1. Mg2TeSe in I-42d, tetragonal, selenium vacancy, at the allowed chemical potentials that minimize its formation energy: ML-r²SCAN+rVV10 with HSE06 band edges (remark: further charges may be stable) E_form (E_F at midgap) 1.54 eV
2. PbSnTe2 in R3m, interstitial As, in the growth that favours it most: ML-r²SCAN+rVV10 with HSE06 band edges (remark: further charges may be stable) E_form (E_F at midgap) 1.15 eV
3. Cu2HgGeS4 in Pmn21, orthorhombic, interstitial gold: an ML model of the study of a defect (r²SCAN, against HSE06's band edges) (remark: further charges may be stable) defect formation energy (DFE) with E_F at the center of the band gap, under defect-favoring growth conditions 1.65 eV
4. SrCa2Se3 in P-3m1, P on Se's site, in the growth that favours it most: ML-r²SCAN+rVV10 with HSE06 band edges (remark: further charges may be stable) E_form (E_F at midgap) 0.73 eV